Values estimated by a neural network for known or invented materials (not simulated directly).

Zr₄GeOs [#97] by ML-r²SCAN => minimum plasma energy ħω_p 2.44 eV
La₆AgAl [#139] by ML-r²SCAN => minimum plasma energy ħω_p 2.01 eV
CdZn₂GeSi [#107] by ML-r²SCAN => minimum plasma energy ħω_p 3.32 eV
Nb₅V₂N₃O [#139] by ML-r²SCAN => minimum plasma energy ħω_p 2.47 eV
FeCr3Sb2 [C2/m] by ML-r²SCAN => minimum plasma energy ħω_p 1.28 eV
Sr₂IrGa₈ [#123] by ML-r²SCAN => minimum plasma energy ħω_p 3.47 eV
Ba2Zn6AsP [R-3m] by ML-r²SCAN => minimum plasma energy ħω_p 1.80 eV
Ce₈ScPbS₂N₄ [#187] by ML-r²SCAN => minimum plasma energy ħω_p 0.90 eV
Fe₅Ni₁₂Pt₄Au [#10] by ML-r²SCAN => minimum plasma energy ħω_p 4.54 eV
La₃YCu₂ [#26] by ML-r²SCAN => minimum plasma energy ħω_p 2.10 eV
Sc3SrCu8 [R3m] by ML-r²SCAN => minimum plasma energy ħω_p 3.45 eV
SrCa6Rh [C2/c] by ML-r²SCAN => minimum plasma energy ħω_p 2.23 eV
Th₆AsS₄ [#12] by ML-r²SCAN => minimum plasma energy ħω_p 2.63 eV
TiZrCuGe₄ [#63] by ML-r²SCAN => minimum plasma energy ħω_p 2.23 eV
La₄Cu₃In₂ [#12] by ML-r²SCAN => minimum plasma energy ħω_p 2.09 eV
Sc₃MgZn₂ [#123] by ML-r²SCAN => minimum plasma energy ħω_p 3.00 eV
LaPtGeSi₂ [#107] by ML-r²SCAN => minimum plasma energy ħω_p 2.66 eV
CsGd₂F₈ [#12] by ML-r²SCAN => minimum plasma energy ħω_p 0.24 eV
La2IrSn3 [Cm] by ML-r²SCAN => minimum plasma energy ħω_p 2.18 eV
SbCu6S6 [Pm] by ML-r²SCAN => minimum plasma energy ħω_p 0.97 eV
Al5Fe12Cu10Ni18 [P42/mnm] by ML-r²SCAN => minimum plasma energy ħω_p 4.24 eV
TiZrCuGa₄ [#63] by ML-r²SCAN => minimum plasma energy ħω_p 3.22 eV
thorium (Th) [#70] by ML-r²SCAN => minimum plasma energy ħω_p 5.57 eV
La₃In₂Al₄ [#12] by ML-r²SCAN => minimum plasma energy ħω_p 2.89 eV